Properties predicted by machine learning for known or invented materials

ZnIrGe4 (space group No. 12) was studied in ML-r²SCAN, where its Im ε_inter at ħω = 1.5 eV equals 27.2.

Within ML-r²SCAN, Ba2Mg2TlNiGe3 (space group P-3m1) is found to have an Im ε_inter at ħω = 1.5 eV of 13.9.